These calculated values have been blurred a little, so none is exact.

The predicted E(interstitial in Si interior) − E(main interface site) for Br in an interfacial interstitial site of the Ge-on-Si(001) heterostructure (1.69×10¹⁴ cm⁻²), using approximate DFT (r2SCAN), is about 0.25 eV.
Using approximate hybrid DFT (HSE06), we find that the binding energy Eb for neutral pair from neutral constituents (energy released on pairing) for a vacancy–hydrogen defect pair (V(Mg)–H(i)) in rock-salt MgO is about 7.12 eV.
According to approximate HSE06 + spin-orbit coupling, the barrier height for holes going from ZnSe0.6875Te0.3125 to Hg0.4375Zn0.5625S0.5625Se0.4375 for the ZnSe0.6875Te0.3125–Hg0.4375Zn0.5625S0.5625Se0.4375 heterointerface, pseudomorphic on ZnSe0.6875Te0.3125(001) equals 0.3 eV.
Question: For the ZnO (000-1)/RhBi interface (remark: this method failed its lab check), what is the Schottky barrier to the conduction band in approximate r2SCAN with HSE06 band edges? Answer: about 1.1 eV.
Going by approximate hybrid DFT (HSE06), the Em in the (0 0 1) plane for interstitial tin (Sn(i)) diffusion in bulk 2H-MoS2 (P6_3/mmc, #194, +2 charge state) (remark: r2SCAN's barrier changed by -0.30 eV from the smaller supercell to the larger, so it may not be converged in the cell's size) should be 1.64 eV.
The short answer is that the approximate hybrid DFT (HSE06) metastable donor level (+1/0) above Ev for an aluminum–carbon defect pair (Al(Si)–C(N)) in sinoite (Si2N2O) is about 0.53 eV.
Evaluating the acceptor ionization energy (0/−1) for a titanium–yttrium defect pair (Ti(Al)–Y(Al)) in α-Al2O3 (R-3c, #167) with approximate PBE0 gives 6.22 eV.
For phosphorus replacing germanium or silicon at the interface of Si0.5Ge0.5 grown on (001)-oriented germanium (1.55×10¹⁴ cm⁻²) (remark: the alloy is an ordered stand-in), the approximate DFT (r2SCAN) dopant segregation energy (interface minus Ge bulk) is -0.1 eV.
We consider Ti migration by the interstitial mechanism in BN (P63/mmc, hexagonal, charge +2, unpaired electrons: 2), for which the approximate hybrid DFT (HSE06) Em in the (0 0 1) plane is 0.91 eV.
Using approximate LDA (Quantum ESPRESSO, on a learned potential's structure), we find that the average segregation energy per defect for a Σ9(114) grain boundary in Cu with substitutional S at the loose site is -0.14 eV.
In the approximate HSE06 + spin-orbit coupling description of In for Si in plane 4 (site 1, with 4 Si as neighbours) at a contact of amorphous Pt0.50Si0.50 on Si, sample 1, the electron barrier height shift is about -0.04 eV.
Within approximate r2SCAN with HSE06 band edges, the Schottky barrier to the valence band for the Si (110)/Er3Si5 interface, with segregated Zr (remark: this method failed its lab check; 4f levels left out) comes to 0.4 eV.
The approximate hybrid DFT (HSE06) functional places the E(solute at interface) − E(solute in bulk GaAs) for interfacial Cd occupying Al or Ga lattice sites in the Al0.5Ga0.5As/GaAs(001) heterostructure (1.56×10¹⁴ cm⁻²) at about 0.0 eV.
At the approximate HSE06 + spin-orbit coupling level, the barrier height for electrons going from Al0.8125Ga0.1875N to Al0.25Ga0.75N for the Al0.8125Ga0.1875N–Al0.25Ga0.75N heterointerface, pseudomorphic on AlN(0001) is -1.0 eV.
For a P2_13 PdGa (110) contact to I-42d CuInTe2 (110) (remark: this method failed a lab check: a barrier's change between two metals on one substrate), the Schottky barrier to the conduction band expected from approximate r2SCAN+rVV10 with HSE06 band edges is about 0.51 eV.
